Fr3MoCl6·4H2O (space group Immm)
functional: ML-r²SCAN+U
electron effective mass m*: 2.8 mₑ

SrTaO2N (space group I4/mcm)
functional: ML-DFT (r2SCAN)
electron effective mass m*: 0.39 mₑ